cubic intermetallic MgTiRhGa in F-43m, No. 216, T = 300 K | ML-r²SCAN | lattice contribution to thermal conductivity in the isotopically pure limit: 7.6 W m⁻¹ K⁻¹
cubic KMgBO3 in P213, No. 198, T = 300 K | ML-r²SCAN | lattice contribution to thermal conductivity in the isotopically pure limit: 2.39 W m⁻¹ K⁻¹
tetragonal sodium yttrium molybdate in I-4, No. 82, temperature: 300 | ML-r²SCAN | κL (avg., isotopically pure, 300 K, r2SCAN-BTE): 2.65 W m⁻¹ K⁻¹
rhombohedral Gd4ErLuBrClO8 in R3, No. 146, T = 300 K | ML-r²SCAN | lattice contribution to thermal conductivity in the isotopically pure limit: 4.2 W m⁻¹ K⁻¹
rhombohedral AlInS2O4 in R3, No. 146, T = 300 K | ML-r²SCAN | lattice contribution to thermal conductivity in the isotopically pure limit: 2.76 W m⁻¹ K⁻¹
orthorhombic Ca2WMoO8 (calcium tungsten molybdenum oxide) in Amm2, No. 38, T = 300 K | ML-r²SCAN | lattice contribution to thermal conductivity in the isotopically pure limit: 2.17 W m⁻¹ K⁻¹
monoclinic BaCuSbSe3 in P21/m, No. 11, T = 300 K | ML-r2SCAN+rVV10 | lattice contribution to thermal conductivity in the isotopically pure limit: 0.93 W m⁻¹ K⁻¹
rhombohedral SmOH in R-3m, No. 166, T = 300 K | ML-r²SCAN | lattice contribution to thermal conductivity in the isotopically pure limit: 18.9 W m⁻¹ K⁻¹
triclinic Y2BIrO8 in P-1, No. 2, T = 300 K | ML-r²SCAN | lattice contribution to thermal conductivity in the isotopically pure limit: 5.3 W m⁻¹ K⁻¹
orthorhombic Be12Zn2GaAsS17 in Cmc21, No. 36, T = 300 K | ML-r²SCAN | lattice contribution to thermal conductivity in the isotopically pure limit: 11.6 W m⁻¹ K⁻¹
monoclinic CoVO4 (cobalt vanadium oxide) in C2/m, No. 12, T = 300 K | ML-r2SCAN+U | lattice contribution to thermal conductivity in the isotopically pure limit: 25.1 W m⁻¹ K⁻¹
orthorhombic Mg2NiZn2Te5 (magnesium nickel zinc telluride) in I212121, No. 24, temperature: 300 | ML-r²SCAN | κL (avg., isotopically pure, 300 K, r2SCAN-BTE): 5.8 W m⁻¹ K⁻¹
monoclinic BaV2SiO8 in C2/m, No. 12, T = 300 K | ML-r²SCAN | lattice contribution to thermal conductivity in the isotopically pure limit: 2.65 W m⁻¹ K⁻¹
trigonal PbNd3Hf3SbO14 in P3121, No. 152, temperature: 300 | ML-r²SCAN | κL (avg., isotopically pure, 300 K, r2SCAN-BTE): 1.17 W m⁻¹ K⁻¹
BiSBr in P3m1 | ML-r2SCAN+D4 | κL (avg., isotopically pure, 300 K, r2SCAN-BTE): 2.84 W m⁻¹ K⁻¹
orthorhombic CaCu3O4 (calcium copper oxide) in Cmmm, No. 65, T = 300 K | ML-r²SCAN | lattice contribution to thermal conductivity in the isotopically pure limit: 7.2 W m⁻¹ K⁻¹
monoclinic In2MnTiS6 (indium manganese titanium sulfide) in P21/c, No. 14, T = 300 K | ML-r²SCAN | lattice contribution to thermal conductivity in the isotopically pure limit: 1.26 W m⁻¹ K⁻¹
monoclinic Ta2Nb4Zn2NiO18 in Cm, No. 8, T = 300 K | ML-r2SCAN+U | lattice contribution to thermal conductivity in the isotopically pure limit: 3.09 W m⁻¹ K⁻¹
orthorhombic Be2ZnSiSe4 in Pnma, No. 62, temperature: 300 | ML-r2SCAN+rVV10 | κL (avg., isotopically pure, 300 K, r2SCAN-BTE): 12.9 W m⁻¹ K⁻¹
In3Al3SiS8 in P222 | ML-r2SCAN+rVV10 | κL (avg., isotopically pure, 300 K, r2SCAN-BTE): 1.00 W m⁻¹ K⁻¹
monoclinic Cs3GaSe3 (cesium gallium selenide) in C2/m, No. 12, T = 300 K | ML-r²SCAN | lattice contribution to thermal conductivity in the isotopically pure limit: 0.34 W m⁻¹ K⁻¹
Tm(OH)2Cl in P21/m, at 300 K | ML-r2SCAN+rVV10 | lattice contribution to thermal conductivity in the isotopically pure limit: 5.9 W m⁻¹ K⁻¹
orthorhombic Rb2NaLiO2 (rubidium sodium lithium oxide) in Ibam, No. 72 | ML-r²SCAN | κL (avg., isotopically pure, 300 K, r2SCAN-BTE): 1.99 W m⁻¹ K⁻¹
tetragonal TbSmCl6 (terbium samarium chloride) in I-4, No. 82, T = 300 K | ML-r2SCAN+rVV10 | lattice contribution to thermal conductivity in the isotopically pure limit: 1.21 W m⁻¹ K⁻¹
rhombohedral Nb3Sb(PO4)6 in R3, No. 146, T = 300 K | ML-r²SCAN | lattice contribution to thermal conductivity in the isotopically pure limit: 0.91 W m⁻¹ K⁻¹
trigonal CaMoPO6 in P312, No. 149, T = 300 K | ML-r2SCAN+U | lattice contribution to thermal conductivity in the isotopically pure limit: 5.1 W m⁻¹ K⁻¹
Ge2WO5 in Immm, at 300 K | ML-r²SCAN | lattice contribution to thermal conductivity in the isotopically pure limit: 3.5 W m⁻¹ K⁻¹
cubic CaY2O4 (calcium yttrium oxide) in Fd-3m, No. 227, T = 300 K | ML-r²SCAN | lattice contribution to thermal conductivity in the isotopically pure limit: 15.8 W m⁻¹ K⁻¹
monoclinic CaSnPd7Pb7Se14O45 in C2/m, No. 12, T = 300 K | ML-r²SCAN | lattice contribution to thermal conductivity in the isotopically pure limit: 1.00 W m⁻¹ K⁻¹
triclinic ScInP2S6 in P-1, No. 2 | ML-r2SCAN+rVV10 | κL (avg., isotopically pure, 300 K, r2SCAN-BTE): 0.97 W m⁻¹ K⁻¹
triclinic Zr15TaO32 (zirconium tantalum oxide) in P1, No. 1 | ML-r²SCAN | κL (avg., isotopically pure, 300 K, r2SCAN-BTE): 6.2 W m⁻¹ K⁻¹
Tl4MnBr6 in R-3c, at 300 K | ML-r2SCAN+U+rVV10 | lattice contribution to thermal conductivity in the isotopically pure limit: 0.37 W m⁻¹ K⁻¹